compound  space group  case  functional  remark  (0/-) defect level above the top of the valence band [eV]
Ag2GeS3  Cmc21  Sb on Ge's site  ML-DD-RSH-CAM  further charges may be stable  1.34
MgGeAs2 (magnesium germanium arsenide)  I-42d  Ge antisite on the As site (GeAs)  ML-r²SCAN with HSE06 band edges  further charges may be stable  0.64
AlLaN2  P4/nmm  N vacancy defect (VN)  ML-r²SCAN with HSE06 band edges  further charges may be stable  1.97
Al3CuAs2Se2  P-4m2  C on the As site (CAs)  ML-DD-RSH-CAM  further charges may be stable  0.19